Estimates, from a fitted model

# ML-estimated highest phonon frequency [cm⁻¹]; ML-estimated modulus of rigidity [GPa]
MgAl2Se4 | 430, 22.5
Na2CdSnTe4 | 210, 8.8
MnAgTe2 | 180, 10.5
Bi0.45Sb1.55Te3 | 160, 19.3
Tb2Ge3W6O27 | 1000, 39.9
CeSeTe | 190, 32.3
Fe2.07Ga0.93O4 | 670, 59
CsInC2 (P4/mmm) | 1600, 12.3
CeFe3(ScS3)4 | 400, 34.3
Y0.9985Ce0.0015AlO3 | 720, 121
Dy2Mg2Al4SO10 | 820, 78
Gd(BiSe2)3 | 180, 21.0
HgI4Pt2 | 200, 10.0
RbAl(NNa2)4 | 610, 20.9
Ca2IN | 420, 35.3
Cu3H2S2O10 | 2700, 29.2
TiFeBi0.91Nd0.09PbO6 (#99) | 710, 45.4
potassium hexabromotitanate | 270, 7.2
K2In2Cl6 (#87) | 280, 7.1
Ni2ScVO6 | 810, 70
Co1.61Rh1.39O4 | 610, 60
Ba3NiPdO6 | 590, 47.8
TaAg3S4 | 400, 10.2
RbAs0.4N2.6 | 1800, 10.5